ML-DFT-r2SCAN gives MgAuBi (F-43m) an energy of formation of -0.35 eV per atom.
ML-DFT-HSE06 predicts that Ca₂Y₂O₅ (I4/mmm) has a predicted band gap of 4.12 eV.
an ML model of the study of adsorption in HSE06 (starting from r2SCAN's structures) predicts that the (101) surface plane of YNiRh₂ (P4/mmm) has an adsorption energy of O by HSE06 of -0.80 eV.
ML-DFT-r2SCAN gives HfZr₅Zn₆ (Cmmm) an energy of formation of -0.30 eV per atom.
ML-r2SCAN+rVV10 gives Al₂O₃-La₂O₃-Ta₂O₅ glass (molar ratio 50:43:7) (remark: a learned potential made the glass) a formation energy of -3.48 eV/atom.
ML-DFT-r2SCAN predicts that RbHgAlF₆ (P312) has a static permittivity of 6.20.
ML-r2SCAN+D3 predicts that Se₃₁Sb₂₆Ge₂₂Te₂₁ glass (remark: a learned potential made the glass) has a predicted gap without tail states of 1.17 eV.
ML-DFT-HSE06 predicts that Cs₈KYZr₃Sb₈ (C2) has a predicted band gap of 1.23 eV.
ML-DFT-HSE06 gives C₁₃H₂₀Br₂Re₄Ni (P-1) a predicted band gap of 2.81 eV.
ML-DFT-HSE06 gives H at an interstitial site (Hᵢ) in ScF₃ (R-3c) (remark: further charges may be stable) a transition level above valence band (0/-1) of 6.92 eV.
an ML model of a learned potential predicts that Se₆₈Sb₂₁Ge₁₁ glass has a density of 4.70 g/cm³.
ML-r2SCAN with HSE06 band edges gives an Al atom occupying a La lattice site (Al_La) in Cu₃GaLa₂Se₆ (C2) (remark: further charges may be stable) a transition level above valence band (0/-1) of 1.50 eV.